Hf$_{4}$Sc$_{12}$Ag$_{12}$Pt$_{3}$Rh (P4/mmm, no. 123); ML-r2SCAN; interband imaginary permittivity ε″ at 1.5 eV 16.4
CdIn2 (Immm); ML-r2SCAN; interband imaginary permittivity ε″ at 1.5 eV 30.5
SnTaSe$_{2}$ (P6$_{3}$/mmc, no. 194); ML-r2SCAN; interband imaginary permittivity ε″ at 1.5 eV 11.4
La$_{3}$AuAs (Pm$\bar{3}$m, no. 221); ML-r2SCAN; interband imaginary permittivity ε″ at 1.5 eV 17.7
SrCaFeZn (R3m, no. 160); ML-r2SCAN+rVV10; interband imaginary permittivity ε″ at 1.5 eV 14.3
Ga$_{2}$Si$_{2}$Sn (I4/mmm, no. 139); ML-r2SCAN; interband imaginary permittivity ε″ at 1.5 eV 44.2
HfPt$_{2}$Mg (P4/mmm, no. 123); ML-r2SCAN; interband imaginary permittivity ε″ at 1.5 eV 17.2
Sc$_{2}$Ga$_{2}$S (R$\bar{3}$m, no. 166); ML-r2SCAN; interband imaginary permittivity ε″ at 1.5 eV 19.9
PdCuZn$_{2}$ (P4/mmm, no. 123); ML-r2SCAN; interband imaginary permittivity ε″ at 1.5 eV 4.26
Ag$_{3}$Ni$_{2}$PtO$_{6}$ (C2/m, no. 12); ML-r2SCAN+U; interband imaginary permittivity ε″ at 1.5 eV 2.87
HfTiZn (Pmmn); ML-r2SCAN; interband imaginary permittivity ε″ at 1.5 eV 29.8
La$_{6}$MgZn$_{4}$In$_{2}$Pd$_{19}$ (R3m, no. 160); ML-r2SCAN; interband imaginary permittivity ε″ at 1.5 eV 23.9
Y$_{5}$Ru$_{4}$Pt (P4/mmm, no. 123); ML-r2SCAN; interband imaginary permittivity ε″ at 1.5 eV 14.2
V$_{2}$Co$_{9}$Bi (P4/mmm, no. 123); ML-r2SCAN; interband imaginary permittivity ε″ at 1.5 eV 46.8
Cr$_{8}$Sb$_{3}$Os$_{2}$C$_{4}$ (Fmm2, no. 42); ML-r2SCAN; interband imaginary permittivity ε″ at 1.5 eV 30.4
PdPtAl2 (P2/m); ML-r2SCAN; interband imaginary permittivity ε″ at 1.5 eV 9.1
NiPtZn$_{6}$ (Fmmm, no. 69); ML-r2SCAN; interband imaginary permittivity ε″ at 1.5 eV 18.7
CaLaPt$_{4}$ (P$\bar{4}$m2, no. 115); ML-r2SCAN; interband imaginary permittivity ε″ at 1.5 eV 30.3
Y$_{3}$Zr$_{2}$Ti$_{2}$Sb$_{5}$Pd$_{10}$ (P4/mmm, no. 123); ML-r2SCAN; interband imaginary permittivity ε″ at 1.5 eV 19.9
ZrHf$_{4}$W (C2/m, no. 12); ML-r2SCAN; interband imaginary permittivity ε″ at 1.5 eV 21.0
La$_{2}$YIn$_{2}$Ga$_{8}$Ru$_{2}$ (P$\bar{3}$m1, no. 164); ML-r2SCAN; interband imaginary permittivity ε″ at 1.5 eV 25.5
Ti$_{2}$NiTeIrRh$_{2}$ (Cmc2$_{1}$, no. 36); ML-r2SCAN; interband imaginary permittivity ε″ at 1.5 eV 28.9
CaHfZr6Pd16 (P-6m2); ML-r2SCAN; interband imaginary permittivity ε″ at 1.5 eV 17.9
Sr$_{3}$CrN$_{3}$ (P6$_{3}$/m, no. 176); ML-r2SCAN; interband imaginary permittivity ε″ at 1.5 eV 3.19